Surrogate-model predictions

Formula & Method & Work of separation W$_{sep}$ [J/m^2] \\
\hline
bcc W(110) covered by Nb$_3$Se$_4$(10$\bar{1}$0) & estimated r2SCAN+rVV10 & 2.15 \\
SrZnO$_2$(001) covered by B$_6$P(0001) & estimated r2SCAN+rVV10 & 2.93 \\
P212121 BaGeO3(001) on R3m GeTe(11-20) & estimated r2SCAN+rVV10 & 0.45 \\
Fd-3m LaRh2(110) on Fd-3m LaNi2(100) & estimated r2SCAN+rVV10 & 2.97 \\